Surrogate-model predictions

Q: What does ML-predicted r²SCAN+rVV10 give for a tetragonal Mn2Au(103)/tetragonal Ta2B(211) stack?
A: The work of separation is 3.6 J m⁻².

Q: What does ML-predicted r²SCAN+rVV10 give for RuB2(210) covered by La(111) (remark: this method has passed no lab check, and failed one on pairs that react)?
A: The work of separation is 3.03 J m⁻².

Task: estimate the ML-predicted r²SCAN+rVV10 result for Mg(0001) on TaSi2(11−21) (C40 structure) (remark: this method has passed no lab check, and failed one on pairs that react).
Answer: work of separation 2.04 J m⁻²

Task: estimate the ML-predicted r²SCAN+rVV10 result for a cubic ScPt(110)/hexagonal BaAgSb(11-20) stack (remark: this method failed a lab check: work of separation).
Answer: work of separation 1.4 J m⁻²